Predictions of a model fitted to DFT for real and hypothetical materials (not first-principles results)

Ca2 Pb1 S1 Se3 Sr1 (space group P4/mmm, tetragonal) was studied in ML-DD-RSH-CAM with spin-orbit coupling, where its estimated band gap E_g equals 1.2 eV.
Cu3 Mo1 O6 (space group Ia-3, cubic) was studied in ML-DD-RSH-CAM with spin-orbit coupling, where its estimated band gap E_g equals 3.3 eV.
HgTiN2 (space group I41/amd) was studied in ML-HSE06, where its estimated band gap E_g equals 0.2 eV.
Within ML-HSE06, CaCdSe2 (space group C2) is found to have an estimated band gap E_g of 2.6 eV.
C1 P1 S2 Sc4 (space group P2/m, monoclinic) was studied in ML-HSE06, where its estimated band gap E_g equals 0.0 eV.
Within ML-HSE06, LiV4TlC42S8 (space group P1) is found to have an estimated band gap E_g of 0.0 eV.
B1 H6 Rb2 Sn1 (space group P-42m, tetragonal) was studied in ML-HSE06, where its estimated band gap E_g equals 1.6 eV.
Within ML-HSE06, Ga1 Mg2 Ni2 (space group Immm, orthorhombic) is found to have an estimated band gap E_g of 0.0 eV.
Within ML-HSE06, La6 S2 Se3 Sn1 (space group P-4m2, tetragonal) is found to have an estimated band gap E_g of 0.0 eV.
Ca1 Cs4 F12 Zn3 (space group Im-3m, cubic) was studied in ML-HSE06, where its estimated band gap E_g equals 7.0 eV.
O1 P1 Rh1 (space group P2_13, cubic) was studied in ML-DD-r2SCANH with spin-orbit coupling, where its estimated band gap E_g equals 1.9 eV.
C3H10Mn2N2Te2 (space group Cmc2_1, orthorhombic) was studied in ML-HSE06, where its estimated band gap E_g equals 3.2 eV.
As24 B5 Ga18 Gd1 (space group P1, triclinic) was studied in ML-HSE06, where its estimated band gap E_g equals 1.3 eV.
Within ML-DD-r2SCANH with spin-orbit coupling, MgHfN2 (space group R-3m) is found to have an estimated band gap E_g of 2.4 eV.
Within ML-DD-RSH-CAM with spin-orbit coupling, Al3 Ga5 O20 Zn8 (space group R3m, rhombohedral) is found to have an estimated band gap E_g of 5.3 eV.
Bi1 O8 Ta1 Th2 (space group I-42m, tetragonal) was studied in ML-HSE06, where its estimated band gap E_g equals 4.4 eV.
F1 La1 O3 Si1 (space group P-62c, hexagonal) was studied in ML-G0W0 with spin-orbit coupling, where its estimated band gap E_g equals 8.5 eV.
C13H7N3Se (space group P2_1, monoclinic) was studied in ML-HSE06, where its estimated band gap E_g equals 2.3 eV.
Within ML-DD-r2SCANH with spin-orbit coupling, Ba1 Cu2 S3 Se1 Sn1 (space group Ama2, orthorhombic) is found to have an estimated band gap E_g of 2.0 eV.
Within ML-HSE06, CaTi(CN2)3 (space group R3c) is found to have an estimated band gap E_g of 2.9 eV.
Cl1 Ga1 Mg1 (space group Cmcm, orthorhombic) was studied in ML-HSE06, where its estimated band gap E_g equals 0.0 eV.
Mg2AlVO6 (space group C2/c) was studied in ML-HSE06, where its estimated band gap E_g equals 3.8 eV.
Within ML-HSE06, Ag1 Cr1 Hf1 S4 (space group Cm, monoclinic) is found to have an estimated band gap E_g of 1.8 eV.
AgInI2 (space group C2/m) was studied in ML-HSE06, where its estimated band gap E_g equals 2.2 eV.